# Output of a DFT surrogate for materials that may not exist (not simulated directly)

ML-r²SCAN+rVV10 with HSE06 band edges run on PtCoO2(01-12) contact to Bi2Te3(0001) (remark: this method failed a lab check) finished: n-type barrier height = -0.6 eV
ML-r²SCAN+rVV10 with HSE06 band edges run on TaC(100) contact to Cu2HgSiS4(010) (remark: this method failed a lab check) finished: n-type barrier height = 0.3 eV
ML-r²SCAN+rVV10 with HSE06 band edges run on Pt(111) contact to CaZn2As2(0001) (remark: this method failed a lab check) finished: n-type barrier height = 0.8 eV
ML-r²SCAN+rVV10 with HSE06 band edges run on Fm-3m ThSe(100) on P63mc ZnO(11-20) (remark: this method failed a lab check) finished: n-type barrier height = -0.2 eV
ML-r²SCAN+rVV10 with HSE06 band edges run on Al(100) contact to Sc2O2S(0001) (remark: this method failed a lab check) finished: n-type barrier height = 0.6 eV
ML-r²SCAN+rVV10 with HSE06 band edges run on fcc Co(111) contact to SrSb2O6(10-11) (remark: this method failed a lab check) finished: n-type barrier height = 0.9 eV
ML-r²SCAN+rVV10 with HSE06 band edges run on Dy(10-11) contact to Cu2ZnSiTe4(103), coincidence cell 3 (remark: this method failed a lab check; 4f levels left out) finished: n-type barrier height = 0.4 eV
ML-r²SCAN+rVV10 with HSE06 band edges run on Fm-3m Au(111) on P63/mmc LiO(0001) (remark: this method failed a lab check) finished: n-type barrier height = 3.3 eV
ML-r²SCAN+rVV10 with HSE06 band edges run on Ta2N(10-10) contact to Sn2S3(001) (remark: this method failed a lab check) finished: n-type barrier height = 0.5 eV
ML-r²SCAN+rVV10 with HSE06 band edges run on NiAl(110) contact to LiOH(001) (remark: this method failed a lab check) finished: n-type barrier height = 3.6 eV
ML-r²SCAN+rVV10 with HSE06 band edges run on YGe3(010) contact to PbZrO3(100) (remark: this method failed a lab check) finished: n-type barrier height = 1.2 eV
ML-r²SCAN+rVV10 with HSE06 band edges run on Pm-3m SmRh(100) on P21/c ZrO2(11-1) (remark: this method failed a lab check; 4f levels left out) finished: n-type barrier height = 1.0 eV
ML-r²SCAN+rVV10 with HSE06 band edges run on Pd3Te2(010) contact to KZnF3(100) (remark: this method failed a lab check) finished: n-type barrier height = 3.1 eV
ML-r²SCAN+rVV10 with HSE06 band edges run on TaB2(0001) contact to GaSb(110) (remark: this method failed a lab check) finished: n-type barrier height = 0.3 eV
ML-r²SCAN+rVV10 with HSE06 band edges run on LaPd3(110) contact to BAs(110) (remark: this method failed a lab check) finished: n-type barrier height = 1.5 eV
ML-r²SCAN+rVV10 with HSE06 band edges run on Fd-3m LaPt2(100) on P42/mnm ZnSb2O6(100) (remark: this method failed a lab check) finished: n-type barrier height = -0.5 eV
ML-r²SCAN+rVV10 with HSE06 band edges run on Pt(110) contact to Si2N2O(110) (remark: this method failed a lab check) finished: n-type barrier height = 4.5 eV
ML-r²SCAN+rVV10 with HSE06 band edges run on Al(100) contact to ZnO(11-20) (remark: this method failed a lab check) finished: n-type barrier height = -0.2 eV
ML-r²SCAN+rVV10 with HSE06 band edges run on Na(100) contact to GaAs(100) (remark: this method failed a lab check) finished: n-type barrier height = 0.6 eV
ML-r²SCAN+rVV10 with HSE06 band edges run on Al(100) contact to Li2Te(111), coincidence cell 2 (remark: this method failed a lab check) finished: n-type barrier height = 1.8 eV
ML-r²SCAN+rVV10 with HSE06 band edges run on Sc2C(01-11) contact to K3As(0001) (remark: this method failed a lab check) finished: n-type barrier height = -0.3 eV
ML-r²SCAN+rVV10 with HSE06 band edges run on Fm-3m TiN(100) on P21 Te2O5(001) (remark: this method failed a lab check) finished: n-type barrier height = 0.6 eV
ML-r²SCAN+rVV10 with HSE06 band edges run on Fm-3m Au(111) on R-3m B6O(0001) (remark: this method failed a lab check) finished: n-type barrier height = 0.6 eV
ML-r²SCAN+rVV10 with HSE06 band edges run on CoSi2(110) contact to ZnGa2S4(100) (remark: this method failed a lab check) finished: n-type barrier height = 1.7 eV
ML-r²SCAN+rVV10 with HSE06 band edges run on Cu2SnTe3(101) contact to Li3Sb(100), coincidence cell 4 (remark: this method failed a lab check) finished: n-type barrier height = 1.1 eV
ML-r²SCAN+rVV10 with HSE06 band edges run on TaB2(0001) contact to NdBO3(100), coincidence cell 2 (remark: this method failed a lab check; 4f levels left out) finished: n-type barrier height = 2.3 eV
ML-r²SCAN+rVV10 with HSE06 band edges run on Ti3AlC2(0001) contact to La2SiO5(100) (remark: this method failed a lab check) finished: n-type barrier height = 1.3 eV
ML-r²SCAN+rVV10 with HSE06 band edges run on Fm-3m HfN(100) on P4/nbm BaAl2Te4(100) (remark: this method failed a lab check) finished: n-type barrier height = 0.1 eV
ML-r²SCAN+rVV10 with HSE06 band edges run on IrO2(110) contact to Si2N2O(010) (remark: this method failed a lab check) finished: n-type barrier height = 5.1 eV
ML-r²SCAN+rVV10 with HSE06 band edges run on tetragonal MoO2(100) contact to hexagonal MoS2(0001), coincidence cell 2 (remark: this method failed a lab check) finished: n-type barrier height = 1.3 eV
ML-r²SCAN+rVV10 with HSE06 band edges run on Bi(0001) contact to NaYS2(0001) (remark: this method failed a lab check) finished: n-type barrier height = 2.3 eV
ML-r²SCAN+rVV10 with HSE06 band edges run on Ni(111) contact to Si3Ge(112) [diamond structure (110)] (remark: this method failed a lab check) finished: n-type barrier height = 0.4 eV